Machine-learning estimates for possibly hypothetical materials (not simulated directly)

With ML-PBEsol + spin-orbit coupling, we obtain for YCo3Si2B2Au2 in Cm a resistivity ρ at 300 K of 31.9 μΩ-cm.
Calculations on P63/mmc Hf(10-11) on I4/mcm AgAuF4(100) with ML-r2SCAN+rVV10 with HSE06 band edges (remark: this method failed a lab check) yield an n-type barrier height of 0.82 eV.